Estimates, from a fitted model

For each compound: ML-estimated volume per atom [Å³/atom]; ML-estimated maximum zone-centre phonon frequency [cm⁻¹]
Fe₃Cr₂Ti₃O₁₂ = 10.62 734
Y2CaCuO5 = 12.94 698
LiH₆SN₃O₆ = 9.58 3310
BiNi₂Li₃O₆ = 9.82 616
Si₈H₄F₂INO = 18.44 2144
Co₂La₄O₉ = 14.09 684
AsFGaNaO₄ = 11.66 946
BaCFO₃Rb = 17.73 1445
Zn₀.₇₁Fe₀.₂₉Se = 22.7 247
Zn0.16Fe2Co0.84O4 = 10.51 660
FeLiF₃ = 10.74 557
C₈H₇SIN₃ = 13.00 3314
S3HgN3BrO3 = 18.59 1664
AlCaF₆ = 13.91 662
RuTi₂C₄Br₆O₄ = 23.9 1577
V₂YIO₉ = 13.88 968
WSrBa₂O₆ = 15.76 820
Mg₂SrH₁₆Br₆O₈ = 13.48 2886
Li2HoCdBr7 = 27.9 279
SnH₆C₅NCl₃ = 14.61 3230
K2Sn(AgS2)2 = 25.8 360
Zr0.9P0.1Se2 = 24.8 333
CoMo₃Lu₂ = 18.06 293
SnIn₂Na₂Se₆ = 29.4 265
SnGe₂₂H₁₅Br₂NO = 18.03 1554
Y₂C₂S₃ (space group No. 194) = 20.3 1245
Au₈H₇IO₂Sb = 15.72 1750
As2S3F6 = 18.14 700
Zr₃Nd₄O₁₂ = 13.88 735
Na₂LiAlSiO₅ = 11.61 1023
Rb2RuBr6 = 31.6 238
Ca₂MnAl₀.₃Ga₀.₇O₅.₀₅ = 12.22 763